amorphous Al65Ta18Si17 oxide
functional: ML-DFT-r2SCAN
remark: a learned potential made the glass
formation energy: -3.04 eV/atom

1T-TaS2/1L MoTe2 junction
functional: ML-r²SCAN+rVV10 with HSE06 band edges
remark: this method failed a lab check
electron barrier: 1.16 eV

AsNa3 (space group Fm-3m, cubic)
functional: ML-DFT-r2SCAN
predicted band gap: 0.82 eV

Nb2Cu3S6 (space group I-42m), neutral Cu vacancy, Cu-rich
functional: ML-DFT-r2SCAN
formation energy: 0.87 eV